Neural-network predictions for materials that may not exist

amorphous Ge0.52Si0.17Se0.17Te0.14 was studied in ML-r²SCAN+D3 (remark: a learned potential made the glass), where its predicted gap without tail states equals 1.3 eV.
Within ML-r²SCAN, amorphous silicon titanium tantalum oxynitride (Si0.52Ti0.35Ta0.13O1.257N0.539) (remark: a learned potential made the glass) is found to have a predicted gap with tail states of 2.1 eV.
Within ML-r²SCAN+D3, amorphous S0.71Ta0.2Ge0.09 (remark: a learned potential made the glass) is found to have a predicted gap without tail states of 2.0 eV.
amorphous Te0.65Se0.13Si0.12Ge0.1 was studied in ML-HSE06 (remark: a learned potential made the glass), where its predicted gap without tail states equals 1.5 eV.
Within ML-HSE06, amorphous Si35Ga16Se49 (remark: a learned potential made the glass) is found to have a predicted gap without tail states of 2.3 eV.
amorphous aluminum silicon oxynitride (Al0.53Si0.47O1.017N0.479) was studied in ML-r²SCAN (remark: a learned potential made the glass), where its predicted gap with tail states equals 3.5 eV.
amorphous S0.52Ge0.33Te0.15 was studied in ML-HSE06 (remark: a learned potential made the glass), where its predicted gap without tail states equals 2.2 eV.
Within ML-HSE06, amorphous titanium tellurium oxynitride (Ti0.52Te0.48O1.505N0.33) (remark: a learned potential made the glass) is found to have a predicted gap with tail states of 2.8 eV.
amorphous Se0.74Ge0.22Si0.04 was studied in ML-r²SCAN+D3 (remark: a learned potential made the glass), where its predicted gap without tail states equals 1.8 eV.
Within ML-r²SCAN, amorphous Si0.61Ta0.25Sc0.14O2.06 (remark: a learned potential made the glass) is found to have a predicted gap with tail states of 4.0 eV.
Within ML-HSE06, amorphous Si52Al45Ta3 oxide (remark: a learned potential made the glass) is found to have a predicted gap with tail states of 5.6 eV.
amorphous Si67Al33 oxynitride with 33% N was studied in ML-r²SCAN (remark: a learned potential made the glass), where its predicted gap with tail states equals 3.7 eV.